Machine-learning estimates, not calculations

Q: What does ML-predicted HSE06 give for Ni on Al's site next to W on Al's site in θ-Al2O3?
A: The binding energy (positive if they attract) (Ni_Al(-1) + W_Al(0) → Ni_Al–W_Al(-1)) is 0.25 eV.

Q: What does ML-estimated HSE06 give for a complex of one C atom in an interstitial position and I at a site normally held by O at nearest-neighbour separation in monoclinic HfO2?
A: The binding energy, neutral complex from neutral partners is 2.54 eV.

Task: estimate the surrogate HSE06 result for Si on C's site next to interstitial Fe in 4H-SiC.
Answer: energy released by the reaction Si_C(0) + Fe_i(+1) → Si_C–Fe_i(+1) 0.55 eV

Task: estimate the ML-HSE06 result for interstitial nitrogen beside a Te_N substitution in wurtzite GaN in P63mc.
Answer: binding energy for all-neutral constituents 1.15 eV